Surrogate-model predictions

formula	method	remark	work of separation per unit area [J/m2]
Cmcm MgTi2O5(001) on Cmcm CaPtO3(010)	estimated r2SCAN+rVV10	-	1.2
tetragonal TaO$_2$ (100) on a SnSe (100) [Pnma] substrate	estimated r2SCAN+rVV10	this method failed a lab check: work of separation	0.3
fluorite-type PtIn$_2$ (110) on an orthorhombic Ag$_3$PS$_4$ (010) substrate	estimated r2SCAN+rVV10	this method failed a lab check: work of separation	0.9
CsCl-type YbIn (110) on a rhombohedral LaCuO$_3$ (11$\bar{2}$0) substrate	estimated r2SCAN+rVV10	-	3.8
hexagonal WB$_2$ (0001) on a rhombohedral Ba$_2$NF (10$\bar{1}$4) substrate	estimated r2SCAN+rVV10	this method failed a lab check: work of separation	2
P21/m ZrTe3(001) on Pm-3m TmAu(110)	estimated r2SCAN+rVV10	-	1.5
monoclinic MoO$_2$ (100) on a hexagonal Sr (0001) substrate	estimated r2SCAN+rVV10	-	2.2
tetragonal Ti$_2$N (210) on an orthorhombic LaAsTe (001) substrate	estimated r2SCAN+rVV10	this method failed a lab check: work of separation	1.8
P63/mmc Ti2InN(10-10) on P63/mmc Ti2AlN(10-10)	estimated r2SCAN+rVV10	-	4
trigonal La$_2$O$_3$ (0001) on a rhombohedral KLuS$_2$ (0001) substrate	estimated r2SCAN+rVV10	-	0.3
orthorhombic LaRh (010) on an orthorhombic LaAsTe (001) substrate	estimated r2SCAN+rVV10	this method failed a lab check: work of separation	1.3
R-3m PtTe(0001) on I4/mmm In(001)	estimated r2SCAN+rVV10	-	0.7
Pnnm NiSb2(110) on Fm-3m NaCl(100)	estimated r2SCAN+rVV10	this method failed a lab check: work of separation	0.3
CsCl-type TbZn (111) on a hexagonal Pm (0001) substrate	estimated r2SCAN+rVV10	-	2.3
cubic RuAl (111) on a cubic GeTe (111) substrate	estimated r2SCAN+rVV10	this method failed a lab check: work of separation	3.3
cubic LuRh$_2$ (110) on a trigonal Te (10$\bar{1}$0) substrate	estimated r2SCAN+rVV10	this method failed a lab check: work of separation	2.7